Neural-network predictions for possibly hypothetical materials.

ML-r²SCAN run on SrGa₄O₇ (strontium gallium oxide) [Pmn2₁] finished: transverse sound speed = 2.20 km/s
ML-r²SCAN run on TlSrGaF₆ (thallium strontium gallium fluoride) [P312] finished: vibrational free energy (200 K) = 16.1 meV/atom
ML-r²SCAN run on Sc₂Zr₂SbAs [I4mm] finished: interband ε2 (5 eV) = 9.8
ML-r²SCAN run on intermetallic Mg₂CaPt₄Zn [Pc] finished: elastic constant (C13) = 86 GPa
ML-r²SCAN run on intermetallic Mn₇IrSn₂ [P4/mmm] finished: wavelength (dip in reflectance) = 462 nm
ML-r²SCAN with HSE06 band edges run on α-FeSi₂ contact on AlGaN₂(0001̄) (remark: this method failed a lab check) finished: hole barrier = 3.18 eV
ML-r²SCAN run on intermetallic CaSr₃Zn [Pm3̄m] finished: permittivity at 633 nm (ε2) = 5.5
ML-r²SCAN run on CaBi₂TiO₆ (calcium bismuth titanium oxide) [R3] finished: Debye temperature = 240 K
ML-r²SCAN+rVV10 shifted to the HSE06 gap run on Cs₂TaBr₂Cl₄ [I4/mmm] finished: predicted onset above band gap = 0.315 eV
ML-r²SCAN run on Pb2MgRuO6 [C2/m] finished: magnetisation = 0.003 T
ML-r²SCAN + spin-orbit coupling run on cadmium metastannate (CdSnO₃) [Pmmm] finished: r2SCAN gap with the coupling = 1.43 eV
ML-r²SCAN run on Mn4Al3Ga8Cu3Ru2 [P-4m2] finished: interband ε2 (0.5 eV) = 43.8
ML-r²SCAN+U+rVV10 run on Mn₃SnO₈ (manganese tin oxide) [R3̄m] finished: electron mass (in the ab plane) = 1.28 m_e
ML-r²SCAN run on Pt₄OS₃ [P4̄m2] finished: vibrational free energy (1000 K) = -305 meV/atom
ML-r²SCAN+rVV10 run on fcc Cu(110)/trigonal HfS₂(0001) junction finished: interface dipole = -0.65 eV
ML-HSE06 run on K₃Ni₂MnF₉ (potassium nickel manganese fluoride) [P4/mmm] finished: predicted least direct gap = 4.56 eV